Values estimated by a neural network for real and hypothetical materials (not simulated directly):

Pb₂VO₉As₂ (P2₁/c, No. 14) by ML-r²SCAN+U and HSE06 => static k value 19.5
Ba3Ti on amorphous SiO2 by ML-r2SCAN (remark: a learned potential made the glass; this method failed a lab check) => effective work function (EWF) 2.82 eV
HfC/AlGaAs₂(001) Schottky junction by ML-r2SCAN => interfacial energy 0.85 J/m²
ZrInAgSe₃ (Cmcm, No. 63), (010) facet by ML-r²SCAN+rVV10 => ionization potential (IP) 4.59 eV
IrO₂/AlGaN₂(0001) Schottky junction by ML-r2SCAN => interfacial energy -2.62 J/m²
BL CoNiSe₄ by ML-r²SCAN+rVV10 (remark: this method failed a lab check) => work of separation W_sep 0.686 J/m²
Sb₂Cu₃Ge (P6₃/mmc, No. 194), (0001) facet by ML-r2SCAN => work function φ 4.65 eV
interface of In₀.₀₆₂₅Al₀.₉₃₇₅As₀.₂₅P₀.₇₅ with Sn₀.₀₆₂₅Si₀.₉₃₇₅ grown on Si₀.₆₈₇₅Ge₀.₃₁₂₅(001) by ML-HSE06 + SOC (remark: this method failed a lab check) => valence band offset (In₀.₀₆₂₅Al₀.₉₃₇₅As₀.₂₅P₀.₇₅ relative to Si₀.₉₃₇₅Sn₀.₀₆₂₅) -0.68 eV
Se (P3₁21, No. 152), substitutional Cl by ML-r²SCAN+rVV10 with HSE06 band edges (remark: further charges may be stable) => (0/−1) charge transition level above the VBM 0.88 eV
Ge₂₃Se₇₇ glass by ML-r²SCAN with HSE06's shift (remark: a learned potential made the glass; this method failed a lab check) => estimated optical band gap Eg from the Tauc plot 1.75 eV
Mn₂Rb₆GeBr₁₃ (P2₁, No. 4) by ML-r²SCAN+U+rVV10 => electron effective mass m* 3.1 m_e
C₁₉H₁₂N₂O₂S (P1̄, No. 2) by ML-HSE06 => estimated energy gap 2.80 eV
AuSr₂Ba₂ (P4/mmm, No. 123), (110) facet by ML-RPBE => DFT (RPBE) adsorption energy for S* -2.94 eV
Ni₃Fe₂Si (Cmmm, No. 65), (010) facet by ML-r2SCAN => DFT-r2SCAN H₂O adsorption energy -0.50 eV
Ti₃Sc₄SiO₁₄ (Fd3̄m, No. 227) by ML-DD-r²SCANH with spin-orbit coupling => estimated energy gap 4.77 eV
TiAl(101) on B-ended VB2(0001) (aluminium diboride structure) by ML-r²SCAN+rVV10 (remark: this method failed a lab check) => W_sep 4.79 J/m²
Ga₄₃Te₅₇ glass by ML-r²SCAN with HSE06's shift (remark: a learned potential made the glass; this method failed a lab check) => estimated optical band gap Eg from the Tauc plot 1.03 eV
Sb(0001) on an Y₂O₃(110) (bixbyite structure) substrate by ML-r²SCAN+rVV10 (remark: this method failed a lab check) => W_sep 0.46 J/m²
amorphous As52La48 oxynitride with 19% N by ML-r2SCAN (remark: a learned potential made the glass) => formation energy -2.48 eV per atom
crystalline Ir on amorphous HfSiO4 by ML-r2SCAN (remark: a learned potential made the glass) => rigid work of separation 0.74 J/m²
hexagonal WB₂(0001) on top of orthorhombic BiVO₄(001) by ML-r²SCAN+rVV10 (remark: this method failed a lab check) => W_sep 2.59 J/m²
Co₅FeGe₃ (P6₃/mcm, No. 193) by ML-r2SCAN => mean linear CTE at room temperature 14.9 ×10⁻⁶ K⁻¹
Ni₄Li₂O₅ (Cmc2₁, No. 36), (041) facet, from the bulk band edges by ML-HSE06 => ionization potential (IP) 5.18 eV
Hf₀.₆₁La₀.₂₃Zr₀.₁₆O₁.₄₉N₀.₂₆₃ glass by ML-r²SCAN+rVV10 (remark: a learned potential made the glass) => elastic modulus (E) 127 GPa